Estimates, from a fitted model

For each compound: ML-estimated Young's modulus E [GPa]; ML-estimated rigidity modulus [gigapascals]; ML-estimated θ_D [K]; ML-estimated bulk modulus [GPa]
Li2Pb2O5 is 105, 42.0, 320, 86
La₀.₂₂Y₀.₇₈MnSi is 140, 57, 378, 88
C1 Rh1 Ta1 Ti1 is 284, 110, 394, 241
Mn₁.₄₇Nb₁.₅₃ is 227, 89, 432, 166
Y4N2O3 is 191, 73, 476, 141
Lu₁₀Ni₀.₇₉Al₃.₂₁ is 87, 33.7, 221, 61
Ba₀.₉₂Sn₂.₈₇Sb₉.₁₃Ni₄ is 108, 42.6, 257, 78
Bi1 Mn1 Ni1 is 94, 36.5, 227, 79
Cs6Se4Ge is 17.0, 6.4, 115, 14.9
As1 Nb1 Zr1 is 226, 86, 375, 152
Ti6AlPdO4 is 216, 85, 514, 183
Y₁.₄Fe₀.₆Si₂O₇ is 162, 62, 571, 145
As1 Pd6 is 111, 38.1, 244, 169
C₀.₉₉B₀.₀₁ (#227) is 1116, 524, 2168, 439
Ba1 O3 S1 is 62, 24.6, 295, 52
In3ScVAu3 is 99, 35.5, 207, 106